Predictions of a model fitted to DFT for known or invented materials

compound & theory & density [g/cm³] \\
\hline
amorphous 30.7Al$_2$O$_3$–57.5SiO$_2$–11.8TiO$_2$ (mol%) & an ML model of a learned potential & 2.54 \\
amorphous 81.8SiO$_2$–13.6La$_2$O$_3$–4.5TiO$_2$ (mol%) & an ML model of a learned potential & 3.25 \\
amorphous 87SiO$_2$–11.9Y$_2$O$_3$–1.1Al$_2$O$_3$ (mol%) & an ML model of a learned potential & 2.79 \\
a-Ge$_{20}$Ta$_{11}$Sb$_7$Te$_{62}$ & an ML model of a learned potential & 5.60 \\
amorphous La44Si34Al16Sr6 oxide & an ML model of a learned potential & 4.54 \\
amorphous Sb73Mg27 oxynitride with 14% N & an ML model of a learned potential & 4.72 \\
amorphous 48.1SiO$_2$–42.6MgO–6Ta$_2$O$_5$–3.3La$_2$O$_3$ (mol%) & an ML model of a learned potential & 3.64 \\
a-Sb$_{13}$Si$_{14}$Se$_{73}$ & an ML model of a learned potential & 4.09 \\
amorphous As53Mg47 oxynitride with 12% N & an ML model of a learned potential & 3.65 \\
amorphous Ga9Ge4V3Te84 & an ML model of a learned potential & 5.54 \\
a-Sb$_{15}$Si$_8$Te$_{77}$ & an ML model of a learned potential & 5.60 \\
amorphous 43Al$_2$O$_3$–32.5Ta$_2$O$_5$–24.6SiO$_2$ (mol%) & an ML model of a learned potential & 4.70 \\
a-Si$_{0.45}$Y$_{0.42}$Ti$_{0.13}$O$_{0.933}$N$_{0.572}$ & an ML model of a learned potential & 4.06 \\
amorphous As69Ta31 oxide & an ML model of a learned potential & 4.69 \\
amorphous 90.1SiO$_2$–9.9Ta$_2$O$_5$ (mol%) & an ML model of a learned potential & 3.07 \\
amorphous Si50La30Al20 oxide & an ML model of a learned potential & 3.72 \\
amorphous Si52Al40Mg6Sr2 oxide & an ML model of a learned potential & 2.50 \\
amorphous Ge23Sb7As8Se62 & an ML model of a learned potential & 4.27 \\
amorphous Ge24Sb19S57 & an ML model of a learned potential & 3.55 \\
a-Ta$_{0.57}$Ge$_{0.43}$O$_{1.191}$N$_{0.73}$ & an ML model of a learned potential & 6.09 \\
amorphous Si60Ti27Sr8Ta5 oxide & an ML model of a learned potential & 3.03 \\
a-Si$_7$Ge$_9$S$_{84}$ & an ML model of a learned potential & 1.99 \\
a-Si$_{16}$Sb$_9$Te$_{75}$ & an ML model of a learned potential & 5.11 \\
amorphous 50.8SrO–41.1SiO$_2$–8.1Ta$_2$O$_5$ (mol%) & an ML model of a learned potential & 4.39 \\
amorphous As80Sc10Ti7La3 oxide & an ML model of a learned potential & 3.67 \\
amorphous 47.5Al$_2$O$_3$–36.1SiO$_2$–9.8Ta$_2$O$_5$–6.6Y$_2$O$_3$ (mol%) & an ML model of a learned potential & 3.68 \\
a-Si$_{26}$Ge$_{16}$Sb$_6$S$_{52}$ & an ML model of a learned potential & 2.37 \\
amorphous 30.1Al$_2$O$_3$–43.4SiO$_2$–9.8Y$_2$O$_3$–16.8TiO$_2$ (mol%) & an ML model of a learned potential & 3.10 \\
a-Ga$_{52}$S$_{42}$Se$_6$ & an ML model of a learned potential & 3.82 \\
amorphous Sb37Ga9S54 & an ML model of a learned potential & 4.20 \\
amorphous 39Sc$_2$O$_3$–58.2TiO$_2$–2.8La$_2$O$_3$ (mol%) & an ML model of a learned potential & 4.25 \\
a-Sb$_{11}$Se$_{89}$ & an ML model of a learned potential & 4.42 \\